Estimates, from a fitted model

# ML-estimated lattice constant c [angstroms]; ML-estimated formation enthalpy [eV/atom]; ML-estimated bulk modulus B [GPa]; ML-estimated shear modulus [GPa]; ML-estimated Young's modulus [GPa]
Sm3FeCrS7 [P63, no. 173] is 6.3 -1.77 73 35 88
GdY2Au4 [I4/mmm] is 9.9 -0.86 95 30 83
Ba3BiAs0.47N0.47O0.04 [P63/mmc, no. 194] is 10.1 -1.08 28.5 15 38.6
ErIr3Si2 [P6/mmm, no. 191] is 4.03 -0.95 222 110 273
LiCeSi3Rh [P63/mmc] is 6.8 -0.77 99 59 150
Eu2Ba3H2O5 [I4/mmm] is 14.1 -2.57 63 34 85
NdZrSb [I4/mmm, no. 139] is 16.6 -0.97 76 37 96
Ba3InNiO6 [R-3c, no. 167] is 15.4 -2.36 103 44 118
Na3HfO3Cl [R-3c, no. 167] is 11.5 -2.65 54 33 81
Rb1.84K0.16CdCl4 [I4/mmm, no. 139] is 23.6 -1.92 18.9 9 22.1
ZrSiNi [P-62m, no. 189] is 4.43 -0.94 169 100 255
Pd2Sm2Sn [P4/mbm, no. 127] is 3.68 -0.96 83 32 89
ErCu2Si2 [I4/mmm, no. 139] is 10.1 -0.57 119 70 179
Ca0.9Sr0.1MoO4 [I41/a] is 11.8 -2.68 78 38 94
AgGaSiO4 [R3] is 9.8 -2.17 83 26 70
SrMnSeF [P4/nmm, no. 129] is 10.5 -2.39 57 31 78